Read every value below as a machine-learned estimate of what the stated method would give, not as a calculation or measurement. Some random noise has been added.

In this work, the relaxed separation work for Rh(001) on β-gallia-structured Ga$_{2}$O$_{3}$(100) with 8.5e14 nitrogen atoms per square centimetre where the two meet (remark: not checked against measurements) at the ML-predicted r²SCAN level is 0.25 J m-2.
Result for an extra hafnium atom between lattice sites at the boundary between Si(110) and a film of Hf (hcp) (remark: an idealized interface), ML-predicted r²SCAN level, dopant segregation energy (best interface site relative to the semiconductor interior, negative if the interface is preferred): -2.70 eV.
ML-predicted HSE06 | the (Hf_Ga + Nᵢ) complex in beta-gallia | binding energy of the complex for neutral defects (positive = bound) | about 2.8 eV
If ML-predicted HSE06 is used for a native oxygen interstitial paired with germanium at the hafnium position in HZO (Pc, #7, an ordered alloy), the resulting binding energy (positive if they attract) (between neutral defects) is 0.19 eV.
The predicted film-substrate work of separation (including relaxation, with the impurity remaining on the surface where it is more stable) for an overlayer of Pd(111) on Mo$_{2}$C(101) with fluorine at 8.3 atoms per nm² at the buried interface (remark: this method has passed no lab check, and failed one on pairs that react), using ML-predicted r2SCAN+rVV10, is 0.8 J m-2.
ML-predicted HSE06 binding energy (positive if they attract) (between neutral defects) for a defect pair of the palladium interstitial and the cobalt interstitial in beta-Ga₂O₃ (C2/m, monoclinic): 0.91 eV.
The work of adhesion (energy per area to part the interface into relaxed surfaces, leaving the impurity where the energy is lower) for the CuZn(110)/Zr-terminated Zr$_{2}$SnC(0001) interface after the addition of 3/4 ML of hydrogen (remark: this method has passed no lab check, and failed one on pairs that react), according to ML-predicted r2SCAN+rVV10, is 1.9 J m-2.
We consider chlorine at an interstitial site in the interfacial region of Pb/Si(110) (remark: an idealized interface), for which the ML-predicted r²SCAN bulk-to-interface transfer energy (dopant energy at the best interface site minus that in the semiconductor) is -3.05 eV.
What does ML-predicted HSE06 give for the complex binding energy (positive if bound) for neutral pair from neutral constituents of a substitutional cadmium impurity adjacent to a substitutional vanadium impurity in diamond-cubic germanium? about 0.9 eV.
This section concerns Sc on Si's site next to W on Ge's site in zinc-blende SiGe (F-43m, an ordered alloy), whose binding energy (positive if they attract) (between neutral defects) in ML-predicted HSE06 is about 1.8 eV.
For the relaxed film-substrate work of separation of Pt(001) on PdCoO$_{2}$(01$\bar{1}$2) with a sheet density of 4.4e14 oxygen atoms per cm² trapped beneath the film (remark: not checked against measurements), ML-predicted r²SCAN yields 1.3 J m-2.
The table lists the ML-predicted HSE06 binding energy of the complex for neutral defects (positive if bound) for interstitial Ag next to interstitial Ti in diamond cubic Si (Fd-3m) as 0.72 eV.
The total binding energy (neutral cluster relative to all its separate neutral parts, positive if bound) obtained with ML-predicted HSE06 for the vacancy-dopant cluster Sb2InV in elemental silicon-I is about 5.1 eV.
The ML-predicted r²SCAN data give the segregation energy (negative when the best interface site is more stable than a site inside the semiconductor) for the Cl_i defect at the interface between ZrSi and Ge(100) (remark: an idealized interface) as -3.8 eV.
